Task: estimate the ML-r2SCAN+rVV10 with HSE06 band edges result for Mo(110) on SrMoO4(112) (scheelite type).
Answer: electron barrier height 0.8 eV

Q: What does ML-r2SCAN+rVV10 with HSE06 band edges give for CuAu(101) on MgTiO3(10−14) (ilmenite type)?
A: The electron barrier height is 1.4 eV.

Task: estimate the ML-r2SCAN+rVV10 with HSE06 band edges result for Au(001) on TiO2-terminated SrTiO3(001) (cubic perovskite type).
Answer: electron barrier height 0.7 eV

Q: What does ML-r2SCAN+rVV10 with HSE06 band edges give for In(101) on GeO2(100) (rutile structure)?
A: The electron barrier height is -0.3 eV.

Task: estimate the ML-r2SCAN+rVV10 with HSE06 band edges result for Pd(111) on GeO2(101) (rutile structure).
Answer: electron barrier height 1.0 eV

Q: What does ML-r2SCAN+rVV10 with HSE06 band edges give for CuZn(110) on SiO2(111) (α-cristobalite structure)?
A: The electron barrier height is 4.7 eV.

Task: estimate the ML-r2SCAN+rVV10 with HSE06 band edges result for Cu3Au(111) on LaGaO3(010) (orthorhombic perovskite type).
Answer: electron barrier height 3.1 eV

Task: estimate the ML-r2SCAN+rVV10 with HSE06 band edges result for Pb(111) on TeO2(101) (paratellurite type).
Answer: electron barrier height 1.4 eV

Task: estimate the ML-r2SCAN+rVV10 with HSE06 band edges result for Al(111) on Si2N2O(010) (sinoite structure).
Answer: electron barrier height 3.8 eV

Task: estimate the ML-r2SCAN+rVV10 with HSE06 band edges result for Be(0001) on CdF2(110) (fluorite type).
Answer: electron barrier height 0.3 eV

Q: What does ML-r2SCAN+rVV10 with HSE06 band edges give for Cu(111) on YF3(001) (β-YF3 type)?
A: The electron barrier height is 4.5 eV.

Q: What does ML-r2SCAN+rVV10 with HSE06 band edges give for Os(0001) on CdF2(111) (fluorite type)?
A: The electron barrier height is 0.7 eV.

Q: What does ML-r2SCAN+rVV10 with HSE06 band edges give for Nb(110) on MgF2(101) (rutile type)?
A: The electron barrier height is 2.7 eV.

Q: What does ML-r2SCAN+rVV10 with HSE06 band edges give for Be(0001) on ZnWO4(010) (wolframite type)?
A: The electron barrier height is 0.6 eV.

Task: estimate the ML-r2SCAN+rVV10 with HSE06 band edges result for Ta(110) on Sc2Si2O7(110) (thortveitite type).
Answer: electron barrier height 1.6 eV

Q: What does ML-r2SCAN+rVV10 with HSE06 band edges give for Cu3Au(111) on BaO-ended BaZrO3(001) (cubic perovskite structure)?
A: The electron barrier height is 2.1 eV.

Task: estimate the ML-r2SCAN+rVV10 with HSE06 band edges result for CuZn(110) on MgWO4(010) (wolframite type).
Answer: electron barrier height 1.0 eV

Task: estimate the ML-r2SCAN+rVV10 with HSE06 band edges result for Na(110) on BaWO4(101) (scheelite type).
Answer: electron barrier height 1.0 eV

Task: estimate the ML-r2SCAN+rVV10 with HSE06 band edges result for Al3Sc(111) on Hf-terminated SrHfO3(010) (orthorhombic perovskite type).
Answer: electron barrier height 1.9 eV

Q: What does ML-r2SCAN+rVV10 with HSE06 band edges give for Ir(111) on KMgF3(110) (cubic perovskite type)?
A: The electron barrier height is 4.1 eV.

Task: estimate the ML-r2SCAN+rVV10 with HSE06 band edges result for Mo(110) on PbWO4(101) (scheelite type).
Answer: electron barrier height 1.4 eV

Task: estimate the ML-r2SCAN+rVV10 with HSE06 band edges result for In(101) on BaSO4(100) (baryte type).
Answer: electron barrier height 2.9 eV

Task: estimate the ML-r2SCAN+rVV10 with HSE06 band edges result for Ag(001) on SrSnO3(001) (orthorhombic perovskite type).
Answer: electron barrier height 0.4 eV

Task: estimate the ML-r2SCAN+rVV10 with HSE06 band edges result for Pt3Sn(111) on Li-terminated LiAlO2(101) (γ-LiAlO2 type).
Answer: electron barrier height 3.3 eV